Surrogate-model predictions

crystal & space group & case & functional & result \\
\hline
HfZrO4 & Pc & complex of Ge in place of one Hf atom and a Cu interstitial, an ordered alloy & surrogate HSE06 & fixed-charge binding energy for Ge_Hf(+1) + Cu_i(+2) → Ge_Hf–Cu_i(+3) 0.52 eV \\
ZrSiO4 & I41/amd & Fe on Zr's site next to W on Zr's site & ML-HSE06 & neutral binding energy 3 eV \\
4H-SiC & - & interstitial K atom as a nearest neighbour of As on the Si sublattice & ML-predicted HSE06 & energy lowering upon pairing, As_Si(+1) + K_i(+1) + 2 e⁻ → As_Si–K_i(0) 0.27 eV \\
ferroelectric orthorhombic HfO2 & - & complex of a N atom occupying an O site and Sc substituting for Hf & ML-HSE06 & binding energy of the complex formed via N_O(+2) + Sc_Hf(-1) → N_O–Sc_Hf(+1) 0.7 eV \\
hexagonal GaN & - & Cu replacing a Ga atom next to a missing N atom & surrogate HSE06 & binding energy of the pair in charge state +2 2.21 eV \\
β-Si3N4 & - & nearest-neighbor pair of an extra, interstitial O atom and substitutional Zn on the Si sublattice & ML-estimated HSE06 & energy gain upon Zn_Si(-2) + O_i(-2) → Zn_Si–O_i(-4) -1.38 eV \\
cubic diamond (C) & - & Co replacing a C atom paired with a La atom occupying a C site & estimated HSE06 & binding energy (attraction positive) for Co_C(0) + La_C(-1) → Co_C–La_C(-1) 2.09 eV \\
bixbyite Sc2O3 & - & one Ti atom in place of a host Sc atom adjacent to Li occupying one Sc site & ML-predicted HSE06 & binding energy (positive if they attract) (between neutral defects) 3.37 eV \\
Si2N2O & Cmc21 & N substituting for O next to a Na_Si substitution & estimated HSE06 & binding energy at E_F = the conduction band's bottom -2.04 eV \\
sapphire (Al2O3) & - & single Be atom replacing Al adjacent to the F-on-O substitution & ML-predicted HSE06 & binding energy associated with Be_Al(-1) + F_O(-1) → Be_Al–F_O(-2) 0.14 eV \\
wurtzite ZnO & - & substitutional hafnium on the zinc sublattice beside an As_O substitution & ML-predicted HSE06 & binding energy for E_F pinned at mid-gap 0.97 eV \\
low quartz (SiO2) & - & nearest-neighbor pair of an O_i interstitial and a Be_i interstitial & ML-estimated HSE06 & neutral binding energy 5.71 eV \\